README: all listed values are machine-learned estimates of what the stated method would give and should not be cited as calculations or measurements. Some random noise has been added.

ML-predicted DFT-r2SCAN puts the work of separation (relaxed, with the impurity staying on whichever surface gives the lower energy) for the Ag(001)/Si-terminated V3Si(111) junction incorporating O impurities at 1.2e15 cm⁻² (remark: not checked against measurements) at about 0.6 J m⁻².
The entry for an interface holding 4.0 C atoms per square nanometre between Au(111) and Nb2O5(111) (remark: this method failed a lab check: a work of adhesion's change between two substrates) records the ML-predicted r2SCAN+rVV10 separation energy per unit area (after relaxation, impurity kept on the side that minimizes the energy) as 0.4 J m⁻².
Turning to the Cu(001)/Ta3N5(110) junction incorporating B at a coverage of 0.59 ML (remark: not checked against measurements), the ML-predicted DFT-r2SCAN relaxed adhesion energy (work per area to split the interface, minimized over which surface keeps the impurity) amounts to about 1.28 J m⁻².
The table lists the ML-predicted DFT-HSE06 binding energy (positive if they attract) (between neutral defects) for an Al-on-Ge substitution neighboring a Zn interstitial in zinc-blende GeSi (compositionally ordered alloy) as about 2.0 eV.
The entry for an interface holding 3.5e14 F atoms per square centimetre between Cu(111) and TeO2(101) (remark: this method failed a lab check: a work of adhesion's change between two substrates) records the ML-predicted r2SCAN+rVV10 relaxed adhesion energy (work per area to split the interface, minimized over which surface keeps the impurity) as 0.6 J m⁻².
According to ML-predicted DFT-r2SCAN, the segregation energy (dopant energy at the best interface site minus that inside the semiconductor) for the Ag_i defect at the interface that Si(110) forms with Pt2Si (remark: an idealized interface) equals about -1.3 eV.
Entry for Ta2O5(111) covered first with Cl impurities at 1.4e15 cm⁻² and then with In(101) (remark: this method failed a lab check: a work of adhesion's change between two substrates): ML-predicted r2SCAN+rVV10 relaxed adhesion energy (work per area to split the interface, minimized over which surface keeps the impurity) = about 0.44 J m⁻².
The short answer is that the ML-predicted DFT-HSE06 binding energy (positive if they attract) (between neutral defects) for B incorporated on the Zr sublattice adjacent to Hf incorporated on the Zr sublattice in monoclinic ZrO₂ is 0.4 eV.
We report the ML-predicted DFT-HSE06 interstitial-to-cluster binding energy for interstitial Hf held at a vacant site bordered by two S in substitutional positions in diamond-cubic Ge (Fd-3m) (remark: all defects neutral) as 3.2 eV.
Result for a Cr(Hf)-V(Hf) pair in hafnium oxide (No. 29), ML-predicted DFT-HSE06 level, binding energy (positive if they attract) (between neutral defects): 2.2 eV.
If you need the minimum segregation energy (interface minus semiconductor interior, at the most favourable site) for Nb at an interstitial site sitting between the Ga0.9Al0.1O1.5 film and the Si(100) surface (remark: an idealized interface; a learned potential made the glass), ML-predicted DFT-r2SCAN gives -0.13 eV.
